Task: estimate the ML-DFT-r2SCAN result for monoclinic ErLiO2 (at 300 K).
Answer: isotopically pure lattice thermal conductivity 5.9 W/(m K)

Q: What does an ML model of a dielectric-dependent hybrid + SOC give for the LaYO3/KTaO3 heterojunction (substrate: BiLuO3(001)) (remark: this method failed a lab check)?
A: The hole barrier from the first layer into the second is -0.20 eV.

Task: estimate the ML model of the study of adsorption in HSE06 (starting from r2SCAN+rVV10's structures) result for the (100) Pd3BiAgS8 surface (space group No. 81).
Answer: adsorption energy of O by HSE06 1.58 eV

Task: estimate the ML-r2SCAN+rVV10 with HSE06 band edges result for the TiAlN2(001) [rock salt (100)]/AlAsO4(01-12) interface (remark: this method failed a lab check).
Answer: electron barrier 1.17 eV

Q: What does ML-r2SCAN+rVV10 give for the HfN(100)/ML SnS contact?
A: The unrelaxed work of separation is 1.93 J/m².

Q: What does ML-DFT-PBEsol give for SrScZn2Ga2 (space group P-3m1)?
A: The bulk modulus is 63 GPa.

Task: estimate the ML-DFT-r2SCAN result for Li2CuAsO4 (space group P1).
Answer: static dielectric constant 7.5

Q: What does ML-DFT-r2SCAN give for Ga6In6Nb10B5 (space group No. 191)?
A: The estimated band gap is 0.00 eV.

Task: estimate the ML-r2SCAN+rVV10 with HSE06 band edges result for monolayer α-In2Se3 (octahedral In down) on HfN(100) (remark: this method failed a lab check).
Answer: electron barrier -0.43 eV

Q: What does ML-DFT-r2SCAN give for glassy ZrSiON (23.7 at.% Zr, 15.1 at.% Si, 28.1 at.% O and 33 at.% N) (remark: a learned potential made the glass)?
A: The static dielectric constant is 20.1.

Q: What does ML-r2SCAN+rVV10 give for amorphous Hf70Sn30 oxide (remark: a learned potential made the glass)?
A: The formation energy is -3.11 eV/atom.

Q: What does ML-r2SCAN+rVV10 with HSE06 band edges give for Bi(0001) on NaCl(001) (rock salt structure)?
A: The electron barrier is 3.16 eV.

Q: What does ML-DFT-HSE06 give for MoSc7Y8O24 (space group No. 87)?
A: The estimated band gap is 2.83 eV.

Q: What does ML-r2SCAN and r2SCAN+rVV10 give for CuScSrSe4 (space group Ama2)?
A: The electronic permittivity is 10.5.

Q: What does ML-DFT-r2SCAN give for SnNiMg2 (space group No. 194)?
A: The plasma frequency is 4.58 eV.

Q: What does ML-r2SCAN+rVV10 give for Mg2AsBr (space group No. 122)?
A: The hole mass is 1.93 m_e.

Task: estimate the ML-DFT-r2SCAN result for tetragonal TaAgO3.
Answer: estimated band gap 2.11 eV

Q: What does ML-r2SCAN+rVV10 give for C15H21Ru2P (space group P-1)?
A: The formation energy is -0.04 eV/atom.

Q: What does ML-DFT-r2SCAN give for Mg2CdF6 (space group No. 162)?
A: The static dielectric constant is 6.03.

Q: What does ML-PBEsol+U, on the structure from r2SCAN+U give for CrMg15O16 (space group No. 115)?
A: The electronic permittivity is 3.30.

Task: estimate the ML-DFT-r2SCAN result for CuAlPbGeN4 (space group I-4).
Answer: bulk modulus 163 GPa

Q: What does ML-DFT-r2SCAN give for crystalline Ti3Al on top of amorphous HfSiO4 (remark: a learned potential made the glass)?
A: The unrelaxed work of separation is 3.01 J/m².

Task: estimate the ML-r2SCAN+rVV10 result for In3CdO5F (space group No. 24) (remark: without LO-TO splitting).
Answer: highest zone-center phonon 633 cm-1

Task: estimate the ML-r2SCANh result for WBaO4 (space group No. 88).
Answer: static dielectric constant 8.6

Q: What does ML-r2SCAN and r2SCAN+rVV10 give for Zn8TeSe2S5 (space group No. 1)?
A: The static dielectric constant is 9.1.

Q: What does ML-DFT-r2SCAN give for V8C3O3N (space group R-3m)?
A: The plasma frequency is 2.90 eV.

Task: estimate the ML-DFT-r2SCAN result for the (110) Cd2HgY surface (space group No. 63).
Answer: work function 3.95 eV

Task: estimate the ML-DFT-HSE06 result for Sr7Na2K8Cl3F21 (space group No. 25).
Answer: estimated band gap 7.14 eV

Task: estimate the ML-DFT-r2SCAN result for Au3Be on top of amorphous ZrO2 (remark: a learned potential made the glass).
Answer: unrelaxed work of separation 1.81 J/m²

Task: estimate the ML-DFT-HSE06 result for the (110) surface of LaBO3 (space group Ama2) (from the bulk band edges).
Answer: ionization potential 6.83 eV

Q: What does ML-r2SCAN, from the Fermi surface give for Cd3Au4Si (space group No. 139)?
A: The mean plasma frequency is 6.93 eV.

Task: estimate the ML model of a learned potential result for glassy lanthanum aluminum silicon oxide (Al/(La+Al+Si) = 0.32, Si/(La+Al+Si) = 0.12).
Answer: density 4.95 g/cm³